crystal, space group, system, theory, remark, ε(0/-1) − E_v [eV]
RbNa2Sr2InSn3Se3, F-43m, Se on Sr's site, ML-r2SCAN+rVV10 with HSE06 band edges, further charges may be stable, 0.57
WS2 (tungsten(IV) sulfide), R3m, W-site Nb, ML-r2SCAN+rVV10 with HSE06 band edges, further charges may be stable, 0.07